Estimates, from a fitted model

Each compound, then its ML-estimated Young's modulus [GPa]
In₀.₃Sn₀.₇ | 40.4
Ho₀.₉₅Dy₀.₀₅ | 65
Cr2ZnB2 | 328
In₆O₉PtSi₂ (Fm-3m, No. 225) | 152
Ba₀.₄₂Sb₇.₉Sn₄.₁Ni₄ (Im-3, No. 204) | 110
F₂₁Sc₅Sm₂ | 103
Pr₂S₇Zr₂ | 95
Zr₀.₈₈₅Bi₀.₀₃₃₆Cr₀.₀₇₈₄O₀.₀₀₁₈ (Im-3m, No. 229) | 103
Ca₂FeLiN₂ (P4₂/mnm, No. 136) | 104
Zr0.82Nb0.18C | 432
Lu₂O₇Ru₂ | 229
Ta0.33Ti2.67AlC2 | 299
Ag₀.₀₃Te₂.₈₂₂₄P₁.₉₄Se₀.₁₁₇₆ | 34.8
Nb₀.₈Zr₀.₂C | 473
Ta₀.₃Zr₀.₇B₂ | 548
Al₆Ru | 152
Ga₂O₈TaV (P4₂/mnm, No. 136) | 224
La₂Sc | 44.1
Eu₂O₄Zn | 143
NiS₄Se₂Ta₂ (C2/m, No. 12) | 66
Ge₃Mg₄Si₈Ti₉ | 197
Ti₀.₃₆Ta₀.₄₀₈₅Nb₀.₀₂₁₅V₀.₂₁C | 501
ordered Mg₂Sn₀.₅Si₀.₅ | 91
Ti₅Si₂.₅Fe₀.₅ | 229